Calculated results with some random noise added

Formula, Case, Method, Remark, Result
α-Al2O3, nearest-neighbor pair of lanthanum on the aluminum site and carbon at an aluminum site, approximate HSE06, C_Al–La_Al(+3) may not be converged; the host may rearrange around C_Al–La_Al(+3), equilibrium binding energy at the valence band's top 0.12 eV
rutile GeO2, Si-on-Ge substitution paired with a single H interstitial at nearest-neighbour distance, approximate HSE06, -, Fermi-level-dependent binding energy at mid-gap 0.33 eV
ferroelectric orthorhombic HfO2, substitutional La on the Hf site in the first coordination shell of Y occupying one Hf site, approximate HSE06, -, neutral binding energy 0.57 eV
low quartz (SiO2), Al on Si's site next to Hf on Si's site, approximate HSE06, -, charge-neutral pair binding energy 0.12 eV